These calculated values have been blurred a little, so none is exact.

Method: approximate HSE; property: metastable donor ionization energy (+/0); structure: a gallium–gallium defect pair (GaCd–GaCd) in CdTe (cadmium telluride); value: about 0.2 eV.
With approximate HSE, the metastable (-/2-) level's depth below the conduction band minimum for a fluorine–vacancy defect pair (FO–VSn) in rutile SnO$_2$ (P4$_2$/mnm, tetragonal) (remark: F_O–v_Sn can rearrange into a lower defect) is 1.4 eV.
For a beryllium–magnesium defect pair (BeGa–MgGa) in GaN (gallium nitride), the approximate HSE metastable (0/-) level's depth below the conduction band minimum is 2.6 eV.
In the approximate HSE description of a fluorine–hydrogen defect pair (F$_\text{O}$–H$_\text{i}$) in MgO (magnesium oxide), the metastable (2+/+) level's depth below the conduction band minimum is about 1.9 eV.
The approximate HSE result for the metastable (2+/+) level's depth below the conduction band minimum of a germanium–germanium defect pair (GeAl–GeAl) in AlN (aluminum nitride) is 0.8 eV.
The short answer is that the approximate HSE metastable (0/-) level's depth below the conduction band minimum for N on O's site next to N on O's site in theta-Al2O3 (C2/m) is about 2.13 eV.
We report the approximate HSE metastable (3+/2+) level's depth below the conduction band minimum for a cadmium–phosphorus defect pair (CdGa–PN) in GaN (gallium nitride) (remark: Cd_Ga–P_N can rearrange into a lower defect) as about 2.61 eV.
The metastable donor ionization energy (+/0) obtained with approximate HSE for a tin–vacancy defect pair (SnIn–VP) in InP (indium phosphide) is 0.2 eV.
For a titanium–oxygen defect pair (Ti$_\text{Hf}$–O$_\text{i}$) in ferroelectric orthorhombic HfO$_2$, we find the approximate HSE metastable donor ionization energy (+/0) to be 5.58 eV.
Property: metastable (0/-) level's depth below the conduction band minimum; system: a beryllium–vacancy defect pair (BeGa–VO) in β-Ga$_2$O$_3$ (C2/m, monoclinic); approximate HSE value: 0.87 eV.
In the approximate HSE description of a lanthanum–scandium defect pair (LaZr–ScHf) in ordered Hf$_{0.5}$Zr$_{0.5}$O$_2$ (Pc, monoclinic, long-range-ordered alloy), the metastable (-/2-) level's depth below the conduction band minimum is 4.37 eV.
The metastable (3-/4-) level's depth below the conduction band minimum for a vacancy on the hafnium sublattice (VHf) in monoclinic HfO$_2$ (remark: v_Hf(-4) may not be converged), according to approximate HSE, is 3.39 eV.
The approximate HSE metastable (3+/2+) level's depth below the conduction band minimum for an oxygen–phosphorus defect pair (OC–PC) in 4H-SiC (P6$_3$mc, hexagonal) is about 1.84 eV.
